| Crystal | Space group | Method | Formation energy [eV/atom] |
|---|---|---|---|
| AlZr3GeSiSe3 | Pm | ML-r²SCAN | -1.14 |
| CaRhZnSi2 | I-4m2 | ML-r²SCAN | -0.64 |
| AgMgF5 | C2/c | ML-r²SCAN | -2.28 |
| Rb2Tl2Re4SeO18 | P-1 | ML-r2SCAN+rVV10 | -1.67 |